Estimates from a network trained on simulations.

Crystal  Space group  Functional  Mean electron effective mass [m_e]
Sb8TeSeS10  P1  ML-r2SCAN  0.62
Tl₂LaNpBr₈  P2/m, no. 10  ML-r²SCAN+rVV10  24.0
Rb₃PuVCl₁₂  I4/mmm, no. 139  ML-r²SCAN+U+rVV10  5.7
ordered Mg₀.₂₅Cd₀.₇₅Te  P4̄3m, no. 215  ML-r²SCAN, without spin-orbit coupling, over all directions  0.131
Cs₂GeCdCl₆  I4/mmm, no. 139  ML-r²SCAN+rVV10  0.38
VAsCO₆  P1̄, no. 2  ML-r2SCAN  8.8
RbAg₇Se₄  P4/n, no. 85  ML-r2SCAN  0.181
Ca₇TiN₆  Ibam, no. 72  ML-r2SCAN  0.49
MgGaRhO4  P4122  ML-r2SCAN  0.82
Mg₃GeO₅  C2/m, no. 12  ML-r²SCAN, without spin-orbit coupling, over all directions  0.40
LiBaNpF₈  P1, no. 1  ML-r²SCAN+U  43
SrMg₃SiN₄  I4₁/a, no. 88  ML-r2SCAN  0.37
Hf₂Fe₂AlBi  I4̄2d, no. 122  ML-r2SCAN  1.16
Ba₃Sr₄O₇  Immm, no. 71  ML-r2SCAN  0.59
K₂CaSi₄O₁₀  P1̄, no. 2  ML-r²SCAN+rVV10  0.50
ordered In₀.₈Ga₁.₂O₃  R3, no. 146  ML-r2SCAN  0.236
CaZn₃V₄O₁₂  P1̄, no. 2  ML-r²SCAN+U  1.96
Na₂HfAs₂  Ibam, no. 72  ML-r2SCAN  1.03
KTaCl₆  P1̄, no. 2  ML-r²SCAN+rVV10  3.1
SrCaCoF₆  P3̄1c, no. 163  ML-r²SCAN+U  48
GeCN₃H₆I₃  P2₁/c, no. 14  ML-r²SCAN+rVV10  0.88
Po2Cl  Pnma  ML-r²SCAN+rVV10  0.256
CaIn₂S₄  Cmcm, no. 63  ML-r²SCAN+rVV10  0.30
Th₁₂Sb₂H₃₁C₁₉I₆N₃  P1̄, no. 2  ML-r²SCAN+rVV10  4.4
Al(NO₃)₃  P3̄c1, no. 165  ML-r2SCAN  6.5
K₄ZnSe₄O₁₅  P3̄, no. 147  ML-r²SCAN+U  0.62
C₁₅H₁₈ClNO₂  P1̄, no. 2  ML-r²SCAN+rVV10  7.7
V₆Si₄O₁₇  P1, no. 1  ML-r²SCAN+U  26.4
Si₂As₂H₇  P1̄, no. 2  ML-r2SCAN  0.80
Cs2TlCl3  Immm  ML-r²SCAN+rVV10  0.71
IrSi3P3  P1  ML-r2SCAN  0.44
BiCu3(SeH)6Cl3  P-3m1  ML-r2SCAN  3.2